Estimates for ideal, clean interfaces

Ta5Ge3(110) on Nb2C(100) / ML-r²SCAN+rVV10 / interface separation energy: 4.67 J m⁻²
SmRh(111) on tetragonal MoO2(100) / ML-r²SCAN+rVV10 / interface separation energy: 2.61 J m⁻²
AlN(10-10) on Si2N2O(110) / ML-r²SCAN+rVV10 / interface separation energy: 1.86 J m⁻²
Co2AlSi2(01-11) on monoclinic MoO2(010) / ML-r²SCAN+rVV10 / interface separation energy: 1.69 J m⁻²
GaO2H(100) on BiAlO3(11-20) / ML-r²SCAN+rVV10 / interface separation energy: 1.89 J m⁻²
Yb(100) on Ru2Si(001) / ML-r²SCAN+rVV10 / interface separation energy: 2.75 J m⁻²
I4/m Nb5Te4(110) on I4/mcm Zr2Ni(211) / ML-r²SCAN+rVV10 / interface separation energy: 2.04 J m⁻²
ScAl3(100) on Pd13Te3(100) / ML-r²SCAN+rVV10 / interface separation energy: 4.28 J m⁻²